A fitted model's guesses for real and hypothetical materials (not calculations):

## Ba5Sb4As2Pd5Pt (C2)
ML-r²SCAN+rVV10 results
volume-normalised absorption cross-section of a small spherical particle in water over 700–1350 nm: 7.01 μm²/μm³

## TaEr2 (I41/amd)
ML-r2SCAN meta-GGA results
volume-normalised absorption cross-section of a small spherical particle in water over 700–1350 nm: 4.85 μm²/μm³

## Ca2GaPd4As3 (P-4m2)
ML-r2SCAN meta-GGA results
volume-normalised absorption cross-section of a small spherical particle in water over 700–1350 nm: 6.04 μm²/μm³

## Sr2Au4CuP3 (P-4m2)
ML-r2SCAN meta-GGA results
volume-normalised absorption cross-section of a small spherical particle in water over 700–1350 nm: 8.06 μm²/μm³

## Y2Pt3ZnAl4 (P-4m2)
ML-r2SCAN meta-GGA results
volume-normalised absorption cross-section of a small spherical particle in water over 700–1350 nm: 4.59 μm²/μm³

## NiRhZn2 (I4/mmm)
ML-r2SCAN meta-GGA results
volume-normalised absorption cross-section of a small spherical particle in water over 700–1350 nm: 5.48 μm²/μm³

## Al3In4GaPd18Pt6 (F-43m)
ML-r2SCAN meta-GGA results
volume-normalised absorption cross-section of a small spherical particle in water over 700–1350 nm: 4.19 μm²/μm³

## GaZr5Zn4 (P4/mmm)
ML-r2SCAN meta-GGA results
volume-normalised absorption cross-section of a small spherical particle in water over 700–1350 nm: 4.12 μm²/μm³

## Ba2RhPt3Ge4 (P-4m2)
ML-r2SCAN meta-GGA results
volume-normalised absorption cross-section of a small spherical particle in water over 700–1350 nm: 5.48 μm²/μm³

## La2YSrN (P4/mmm)
ML-r²SCAN+rVV10 results
volume-normalised absorption cross-section of a small spherical particle in water over 700–1350 nm: 7.85 μm²/μm³

## Sc5NbZn4 (P4/mmm)
ML-r2SCAN meta-GGA results
volume-normalised absorption cross-section of a small spherical particle in water over 700–1350 nm: 7.37 μm²/μm³

## Ni8Mn2As (Immm)
ML-r2SCAN meta-GGA results
volume-normalised absorption cross-section of a small spherical particle in water over 700–1350 nm: 4.20 μm²/μm³